Learned estimates of DFT results (not first-principles results)

We ran ML-r2SCAN+rVV10 on 2L-VAgP$_2$Se$_6$ (remark: this method failed a lab check) and found that its work of adhesion (W$_{ad}$) is 0.263 J m⁻². We ran ML-r2SCAN+rVV10 on bilayer CrZrAs2Se6 (remark: this method failed a lab check) and found that its work of adhesion (W$_{ad}$) is 0.305 J m⁻². When 2L-FeTe is calculated with ML-r2SCAN+rVV10 (remark: this method failed a lab check), the work of adhesion (W$_{ad}$) is 0.324 J m⁻². We ran ML-r2SCAN+rVV10 on 2L-CoBi$_2$O$_3$Br$_2$ (remark: this method failed a lab check) and found that its work of adhesion (W$_{ad}$) is 0.312 J m⁻². We ran ML-r2SCAN+rVV10 on 2L-MgCu$_3$Cl$_2$(OH)$_6$ (remark: this method failed a lab check) and found that its work of adhesion (W$_{ad}$) is 0.740 J m⁻². We ran ML-r2SCAN+rVV10 on 2L-Hf$_3$Te$_2$ (remark: this method failed a lab check) and found that its work of adhesion (W$_{ad}$) is 0.459 J m⁻². When 2L-ZrSeS is calculated with ML-r2SCAN+rVV10 (remark: this method failed a lab check), the work of adhesion (W$_{ad}$) is 0.278 J m⁻². We ran ML-r2SCAN+rVV10 on 2L-TaTcTe$_4$ (remark: this method failed a lab check) and found that its work of adhesion (W$_{ad}$) is 0.346 J m⁻². We ran ML-r2SCAN+rVV10 on 2L-LiSnPS$_3$F(SH) (remark: this method failed a lab check) and found that its work of adhesion (W$_{ad}$) is 0.280 J m⁻². When bilayer Sc2TeSe2 is calculated with ML-r2SCAN+rVV10 (remark: this method failed a lab check), the work of adhesion (W$_{ad}$) is 0.285 J m⁻². When 2L-SP$_2$ is calculated with ML-r2SCAN+rVV10 (remark: this method failed a lab check), the work of adhesion (W$_{ad}$) is 0.283 J m⁻². We ran ML-r2SCAN+rVV10 on 2L-As$_2$Se$_2$S (remark: this method failed a lab check) and found that its work of adhesion (W$_{ad}$) is 0.313 J m⁻². When TcS3F (2L) is calculated with ML-r2SCAN+rVV10 (remark: this method failed a lab check), the work of adhesion (W$_{ad}$) is 0.285 J m⁻². We ran ML-r2SCAN+rVV10 on bilayer Pb5S2Br6 (remark: this method failed a lab check) and found that its work of adhesion (W$_{ad}$) is 0.256 J m⁻². We ran ML-r2SCAN+rVV10 on 2L-Hf$_2$AsTe$_2$ (remark: this method failed a lab check) and found that its work of adhesion (W$_{ad}$) is 0.352 J m⁻². When 2L-Ni$_2$TlSe$_3$ is calculated with ML-r2SCAN+rVV10 (remark: this method failed a lab check), the work of adhesion (W$_{ad}$) is 0.444 J m⁻². When bilayer LiFeI4 is calculated with ML-r2SCAN+rVV10 (remark: this method failed a lab check), the work of adhesion (W$_{ad}$) is 0.206 J m⁻². We ran ML-r2SCAN+rVV10 on bilayer Mg2Ga2Te5 (remark: this method failed a lab check) and found that its work of adhesion (W$_{ad}$) is 0.245 J m⁻². We ran ML-r2SCAN+rVV10 on 2L-GeO (remark: this method failed a lab check) and found that its work of adhesion (W$_{ad}$) is 0.439 J m⁻². When bilayer Bi2TeSe2 is calculated with ML-r2SCAN+rVV10 (remark: this method failed a lab check), the work of adhesion (W$_{ad}$) is 0.291 J m⁻². When 2L-ZrBrSe is calculated with ML-r2SCAN+rVV10 (remark: this method failed a lab check), the work of adhesion (W$_{ad}$) is 0.270 J m⁻². When 2L-FeTeSe is calculated with ML-r2SCAN+rVV10 (remark: this method failed a lab check), the work of adhesion (W$_{ad}$) is 0.443 J m⁻². We ran ML-r2SCAN+rVV10 on 2L-Ta$_2$GeTe$_6$ (remark: this method failed a lab check) and found that its work of adhesion (W$_{ad}$) is 0.347 J m⁻². We ran ML-r2SCAN+rVV10 on 2L-YAgP$_2$Se$_6$ (remark: this method failed a lab check) and found that its work of adhesion (W$_{ad}$) is 0.249 J m⁻².